Rough figures, taken from calculations and perturbed at random

| crystal | symmetry | case | theory | remark | result |
|---|---|---|---|---|---|
| polar orthorhombic HfO2 | - | complex of a Sc atom occupying a Hf site and Zr at a Hf site | approximate HSE06 | - | position of the +1/0 level above the VBM 0.28 eV |
| ZrO2 | P21/c | -1 state of mobile interstitial Sb, monoclinic | approximate HSE06 | - | migration energy (within the (1 0 0) plane) 1.9 eV |
| wurtzite GaN | P63mc | Mn in place of one Ga atom paired with a Ga_i interstitial | approximate HSE06 | Mn_Ga–Ga_i(+1) has rearranged away from the named sites | neutral complex dissociation energy 3.25 eV |
| Al2O3 | R-3c | interstitial Sb atoms carrying total charge +5, corundum | approximate r2SCAN | In r2SCAN a form with the displaced host atom further from the guest, or the host further rearranged, lies up to 0.7 eV below the lowest compact form | long-range migration barrier (in all three dimensions) 4.72 eV |
| TiO2 | P42/mnm | Ru on interstitial sites [+4], rutile, unpaired electrons: 2 | approximate HSE06 | r2SCAN's barrier changed by -0.53 eV from the smaller supercell to the larger, so it may not be converged in the cell's size | hopping barrier for long-range diffusion (within the (0 0 1) plane) 1.56 eV |
| AlAs | F-43m | Ge migration by the vacancy mechanism, zinc-blende, on Al's site, paired with a vacancy of Al, charge -2 | approximate r2SCAN | - | migration enthalpy (in all three dimensions) 1.9 eV |
| HfZrO4 | Pc | Be migration by the interstitial mechanism, ordered ferroelectric, charge +2 | approximate r2SCAN | - | migration barrier (along [1 0 0]) 0.59 eV |
| InGaZnO4 | P2/m | V_Ga defect adjacent to one Zn atom in place of a host Ga atom, an ordered alloy | approximate HSE06 | Zn_Ga–v_Ga(-4) may not be converged | E(-3/-4) − E_VBM 1.78 eV |
| diamond cubic Si | Fd-3m | Ge occupying one Si site immediately neighbouring Pt substituting for Si | approximate HSE06 | - | binding energy (positive if they attract) (Fermi level at mid-gap) -0.03 eV |
| wurtzite AlN | - | nearest-neighbour pair of Zn substituting for Al and substitutional Ti on the Al site | approximate HSE06 | - | +1/0 level, VBM-referenced -0.37 eV |
| HfSiO4 | I41/amd | Al on Si's site next to Al on Si's site | approximate HSE06 | the host may rearrange around Al_Si–Al_Si(+1) | thermodynamic charge transition level (+1/0) from the valence band 0.66 eV |
| Ti | P63/mmc | H atom at an interstitial site, hcp | approximate r2SCAN | - | activation energy for migration (in all three dimensions) 0.47 eV |
| 3C-SiC | F-43m | nearest-neighbor pair of an Al_Si substitution and substitutional aluminum on the silicon sublattice | approximate HSE06 | - | ε(-1/-2) above the valence band maximum 0.68 eV |
| La2O3 | P-3m1 | diffusing Ru interstitials in charge state +1, hexagonal, unpaired electrons: 1 | approximate r2SCAN | - | migration barrier (within the (0 0 1) plane) 1.63 eV |
| α-quartz SiO2 | P3221 | nearest-neighbour configuration of S at a site normally held by O and S substituting for O | approximate HSE06 | S_O(+2) may not be converged; the host may rearrange around S_O(+2) | binding energy (positive if they attract) (Fermi level at the valence band's top) 0.77 eV |
| YOF | R-3m | interstitially diffusing Hf, q = +4, rhombohedral | approximate HSE06 | r2SCAN's barrier changed by +0.34 eV from the smaller supercell to the larger, so it may not be converged in the cell's size; In r2SCAN the search met a form with two or more host atoms on other elements' sites, 3.1 eV under the path's top; The lowest form's or the saddle's largest moves, in the smaller cell and then in HSE06, add up to over 0.8 Å, so HSE06's value is less sure | long-range migration barrier (within the (0 0 1) plane) 3.57 eV |